# ML estimates for known or invented materials

Q: What does ML-RPBE give for the La3P4Ru4 (123) surface (Immm)?
A: The adsorption energy of S by RPBE is -2.1 eV.

Q: What does ML-r2SCAN and r2SCAN+rVV10 give for Br6CdIn4 (P4/mnc)?
A: The electronic permittivity is 6.1.

Task: estimate the ML-HSE06 + SOC result for the In0.125Ga0.875As0.125Sb0.875/In0.3125Al0.5625Ga0.125Sb heterojunction (substrate: GaSb(001)) (remark: this method failed a lab check).
Answer: hole barrier from the first layer into the second 0.1 eV

Task: estimate the ML-r2SCAN+rVV10 result for La (001) deposited on BaF2 (110) (remark: this method failed a lab check).
Answer: work of separation 0.7 J/m²

Q: What does ML-r2SCAN with HSE06's shift give for a-(Lu2O3)0.439(B2O3)0.43(SrO)0.131 (remark: a learned potential made the glass; this method failed a lab check)?
A: The predicted Tauc gap is 6.1 eV.

Q: What does ML-r2SCAN+rVV10 give for a-Ta52Si21N8H19 (at.%, 2.226 g/cc) (remark: a learned potential made the glass)?
A: The formation energy is -0.2 eV/atom.

Q: What does ML-DFT (r2SCAN) give for GaRbS3 (P2_1/c) (remark: without LO-TO splitting)?
A: The highest zone-center phonon is 482 cm-1.

Q: What does ML-r2SCAN+rVV10 give for a-HfO2–SiO2–SnO2 (52 mol% HfO2, 40 mol% SiO2, 8 mol% SnO2) (remark: a learned potential made the glass)?
A: The Young's modulus is 102 GPa.

Q: What does ML-r2SCAN+rVV10 give for a-Hf0.92La0.08O1.24N0.48 (remark: a learned potential made the glass)?
A: The density is 9.5 g/cm³.

Q: What does ML-hybrid DFT (HSE06) give for Ba8F23Li6Mg2N (Immm)?
A: The predicted band gap is 3.4 eV.

Q: What does ML-r2SCAN+D3 give for amorphous Ge13Si20Se67 (remark: a learned potential made the glass)?
A: The predicted gap without tail states is 2.0 eV.

Q: What does ML-DFT (r2SCAN) give for the B2OsTa2 (212) surface (P4/mnc)?
A: The work function is 4.5 eV.